Neural-network predictions for known or invented materials (not simulated directly)

calcium orthogermanate (Pnma), Mg-for-Ca substitution / ML-HSE06 hybrid DFT (remark: further charges may be stable) / (+1/0) thermodynamic transition level above the valence band edge: 0.87 eV
LiSe2Y (R-3m), antisite Se on the Y sublattice / ML-r²SCAN with HSE06 band edges (remark: further charges may be stable) / (+1/0) thermodynamic transition level above the valence band edge: 0.94 eV
TeO2 (Fdd2), Cl on O's site / ML-HSE06 hybrid DFT (remark: further charges may be stable) / (+1/0) thermodynamic transition level above the valence band edge: 2.93 eV
BaO7Te3 (P21/c), Te self-interstitial / ML-r²SCAN with HSE06 band edges (remark: further charges may be stable) / (+1/0) thermodynamic transition level above the valence band edge: 2.14 eV